Estimated by a model fitted to DFT

ML-HSE06 predicts that Zn on the Zr sublattice and Zn substituting for Zr side by side in monoclinic ZrO2 has a charge-neutral pair binding energy of 1.38 eV. estimated HSE06 gives the F_O-Ni_i complex in monoclinic HfO2 (P21/c) a binding energy (positive if they attract) (F_O(+1) + Ni_i(-1) → F_O–Ni_i(0)) of 0.58 eV.